Surrogate-model predictions

Calculations on migration of the indium interstitial in Si3N4 (P63/m, hexagonal) (β-phase, +3 charge state) with ML-HSE06 hybrid DFT yield a migration barrier of 0.23 eV.
Calculations on nickel in an interstitial position neighboring chlorine in an interstitial position in CuAu-type InGaAs2 (an ordered alloy) with ML-predicted HSE06 hybrid DFT (remark: shallow levels aren't counted) yield a (0/1−) defect level above the top of the valence band of 0.46 eV.
Calculations on Sn on Si's site next to interstitial Be in α-quartz SiO2 (P3221) with estimated HSE06 hybrid DFT yield a pairing energy for Sn_Si (q = 0) + Be_i (q = +1) → (Sn_Si–Be_i) (q = +1) (isolated defects minus complex) of 2.49 eV.
Calculations on magnesium on the gallium site neighboring iron on the gallium site in cubic GaP with surrogate HSE06 hybrid DFT (remark: shallow levels aren't counted) yield a (0/1−) defect level above the top of the valence band of 0.19 eV.
Calculations on sodium on the indium site neighboring boron on the indium site in zincblende InP with estimated HSE06 hybrid DFT yield a pairing energy for B_In (q = 0) + Na_In (q = 0) → (B_In–Na_In) (q = 0) (isolated defects minus complex) of 0.43 eV.
Calculations on chromium in an interstitial position neighboring lithium on the gallium site in ZB GaAs with surrogate HSE06 hybrid DFT yield a pairing energy for Li_Ga (q = -2) + Cr_i (q = +1) → (Li_Ga–Cr_i) (q = -1) (isolated defects minus complex) of 1.07 eV.
Calculations on interstitial N next to interstitial Ni in h-BN (P63/mmc) with ML-estimated HSE06 hybrid DFT yield a pairing energy for EF = Ev + Eg/2 (isolated defects minus complex) of 3.1 eV.
With ML-predicted HSE06 hybrid DFT, we obtain for strontium on the aluminum site neighboring arsenic on the nitrogen site in wurtzite AlN (P63mc, hexagonal) a pairing energy for n-type limit, EF = Ec (isolated defects minus complex) of -0.14 eV.